Q: What does ML-r²SCAN give for the (102) surface of Cu3Ni2Pd2Au2 [P-4m2]?
A: The adsorption energy of CO calculated with the r²SCAN functional is -1.93 eV.

Q: What does an ML model of the study of adsorption in HSE06+D4 (starting from r2SCAN+rVV10's structures) give for the (102) surface of Mg12AuIn3 [P4/mmm]?
A: The HSE06+D4 adsorption energy of oxygen is -1.90 eV.

Task: estimate the ML model of the study of adsorption in HSE06 (starting from r2SCAN's structures) result for the (10-11) surface of Y3Ir2Cd3 [P-62m].
Answer: CO adsorption energy (HSE06) -1.94 eV

Q: What does ML-RPBE give for the (001) surface of ErCrCoSi2 [P4/nmm]?
A: The E_ad of O using RPBE is -2.02 eV.

Task: estimate the ML model of the study of adsorption in HSE06+D4 (starting from r2SCAN+rVV10's structures) result for the (100) surface of Ga3Mo2Se12 [Pbcn].
Answer: adsorption energy E_ads of CO calculated using HSE06 with the D4 dispersion correction -0.32 eV

Task: estimate the ML-RPBE result for the (100) surface of Mn4Al3Si [P4/mmm].
Answer: E_ad of H using RPBE -0.43 eV

Task: estimate the ML-RPBE result for the (20-1) surface of Na3C6S [P21/m].
Answer: E_ad of N using RPBE 1.50 eV

Task: estimate the ML-BEEF-vdW, on RPBE's structures result for the (001) surface of La2InZn3 [Cm].
Answer: energy of adsorption E_ad of nitrogen at the BEEF-vdW level -1.23 eV

Task: estimate the ML model of the study of adsorption in HSE06 (starting from r2SCAN's structures) result for the (0001) surface of MnOs2B2 [P-3m1].
Answer: DFT-HSE06 adsorption energy of atomic sulfur -1.88 eV

Task: estimate the ML-r²SCAN result for the (010) surface of W3ReB8 [Cmmm].
Answer: ΔE_O* (r2SCAN) -0.72 eV

Task: estimate the ML model of the study of adsorption in HSE06+D4 (starting from r2SCAN's structures) result for the (010) surface of ordered Mg0.8Zn0.2Rh [Cmc21].
Answer: HSE06+D4 adsorption energy of hydrogen -1.10 eV

Task: estimate the ML-r²SCAN result for the (101) surface of Ti2GeC [C2/m].
Answer: ΔE_Cl* (r2SCAN) -1.92 eV

Task: estimate the ML-RPBE result for the (0001) surface of Zr4Mn3CoN8 [P-6].
Answer: E_ad of H using RPBE -0.56 eV

Q: What does an ML model of the study of adsorption in HSE06 (starting from r2SCAN's structures) give for the (0001) surface of Ti35W [P-6m2]?
A: The NH3 adsorption energy (HSE06) is -1.35 eV.

Q: What does ML-RPBE give for the (11-21) surface of WC [P-6m2]?
A: The RPBE adsorption energy of OH is -1.32 eV.

Q: What does ML-r²SCAN give for the (110) surface of Y2AgO2 [I4/mmm]?
A: The ΔE_H* (r2SCAN) is -0.58 eV.